Estimates for ideal, clean interfaces

trigonal NiTe₂(0001) covered by B2 PrMg(100) was studied in surrogate r²SCAN+rVV10, where its work of separation equals 2.16 J/m2.
Within surrogate r²SCAN+rVV10, cubic ZnSe(110) covered by rhombohedral Sr₂NBr(0001) is found to have a work of separation of 0.38 J/m2.
C2/m Nb6C5(11-1) on Fm-3m AcH2(110) was studied in surrogate r²SCAN+rVV10, where its work of separation equals 1.9 J/m2.
orthorhombic SrGa₂Te₄(110) covered by hexagonal CrSb(101̄0) was studied in surrogate r²SCAN+rVV10 (remark: this method failed a lab check: work of separation), where its work of separation equals 0.74 J/m2.
Within surrogate r²SCAN+rVV10, tetragonal Sr₄P₂O(001) covered by fcc Ag(110) (remark: this method failed a lab check: work of separation) is found to have a work of separation of 1.14 J/m2.
Within surrogate r²SCAN+rVV10, Fm-3m Pt(100) on P4/nmm ZrSiSe(001) is found to have a work of separation of 1.69 J/m2.
Within surrogate r²SCAN+rVV10, I41md TaAs(101) on P21/m MoTe2(001) is found to have a work of separation of 0.83 J/m2.
Within surrogate r²SCAN+rVV10, tetragonal Sr₄P₂O(001) covered by P-AuBr(001) is found to have a work of separation of 0.41 J/m2.
Within surrogate r²SCAN+rVV10, cubic TiRu(100) covered by hexagonal Dy(0001) is found to have a work of separation of 4.03 J/m2.
Within surrogate r²SCAN+rVV10, P-3m1 Sc2C(0001) on I41/amd Sn(110) is found to have a work of separation of 2.49 J/m2.
Within surrogate r²SCAN+rVV10, Pm-3m HoRh(110) on Pm-3m TiRu(100) is found to have a work of separation of 3.74 J/m2.
Within surrogate r²SCAN+rVV10, rhombohedral Zr₃O(112̄3) covered by fcc Al(100) is found to have a work of separation of 3.04 J/m2.
Within surrogate r²SCAN+rVV10, tetragonal Pb₂ZrTiO₆(110) [perovskite (100)] covered by cubic NbO(100) (remark: this method failed a lab check: work of separation) is found to have a work of separation of 3.65 J/m2.
Within surrogate r²SCAN+rVV10, cubic ZrOS(110) covered by orthorhombic LaScO₃(001) is found to have a work of separation of 1.91 J/m2.
Fddd TiSi2(010) on Fm-3m PbS(111) was studied in surrogate r²SCAN+rVV10 (remark: this method failed a lab check: work of separation), where its work of separation equals 1.05 J/m2.
Within surrogate r²SCAN+rVV10, orthorhombic LaRh(010) covered by CsCl-type ThTe(110) is found to have a work of separation of 1.47 J/m2.